Values estimated by a neural network for materials that may not exist:

Task: estimate the ML-r2SCAN result for Zn2BaSi2 in I4/mmm, #139.
Answer: bulk resistivity at room temperature 23.1 uOhm cm

Task: estimate the ML-r2SCAN and HSE06 result for ZrZn2F8 in C2/m, #12.
Answer: high-frequency dielectric constant 2.29

Q: What does ML-r2SCAN with HSE06's shift give for a-B0.64P0.28Ca0.08O1.74 (remark: a learned potential made the glass; this method failed a lab check)?
A: The estimated optical gap E_opt from Tauc extrapolation is 7.61 eV.

Q: What does an ML model of the study of adsorption in HSE06 (starting from r2SCAN+rVV10's structures) give for the (110) surface plane of Bi4Co3FeBa8O20 in Pbcm, #57?
A: The CO adsorption energy (HSE06) is -0.64 eV.

Q: What does ML-r2SCAN give for MnSb2SeO6 in P-1, #2?
A: The electron band mass is 1.29 m0.

Task: estimate the ML-HSE06 result for SrSeO4 (strontium selenate) in Cmce, #64.
Answer: high-frequency dielectric constant 2.65

Q: What does ML-G0W0 with spin-orbit coupling give for WInI in P63mc?
A: The estimated band gap Eg is 0.47 eV.

Task: estimate the ML-r2SCAN+U+rVV10 result for B8H16Mn3N6O16 in P-1.
Answer: modulus of rigidity (G) 20.9 GPa